amorphous tantalum strontium phosphorus scandium oxide (Ta0.62Sr0.19P0.11Sc0.08O2.135) / ML-r²SCAN+rVV10 (remark: a learned potential made the glass) / density 6.40 g/cm³